A fitted model's guesses:

ML-r2SCAN+U run on tetragonal Cu8Al15VO32 [No. 123] finished: transverse wave speed cT = 4.47 km/s
ML-r²SCAN run on CuBrS [C2/m] finished: lowest unscreened intraband plasma energy over electric-field directions = 1.10 eV
ML-r2SCAN+rVV10 run on tetragonal Sr16NiAuN4 [No. 99] finished: reflectance at 450 nm = 33.3 %
ML-r2SCAN+rVV10 run on fcc Al(111)/cubic LaMg2(100) interface finished: ΔΦ (film relative to the substrate) = 1.01 eV